These calculated values have been blurred a little, so none is exact

Mg incorporated on the Al sublattice adjacent to C incorporated on the O sublattice in sapphire (Al$_2$O$_3$) was studied in approximate HSE06, where its binding energy (positive if they attract) (C_O(0) + Mg_Al(-1) → C_O–Mg_Al(-1)) equals -0.12 eV.
Within approximate HSE06, N incorporated on the O sublattice adjacent to C incorporated on the O sublattice in baddeleyite (ZrO$_2$) (remark: a level of C_O–N_O may be missing) is found to have a binding energy (positive if they attract) (C_O(+3) + N_O(-1) → C_O–N_O(+2)) of 2.51 eV.
P incorporated on the Si sublattice adjacent to P incorporated on the Si sublattice in Si$_2$N$_2$O (Cmc2$_1$) was studied in approximate HSE06, where its binding energy (positive if they attract) (P_Si(-1) + P_Si(-1) → P_Si–P_Si(-2)) equals 1.1 eV.
Ta on Sn's site next to a vacancy of O in rutile SnO2 (P42/mnm) was studied in approximate HSE06, where its binding energy (positive if they attract) (Ta_Sn(+1) + v_O(+2) → Ta_Sn–v_O(+3)) equals -0.5 eV.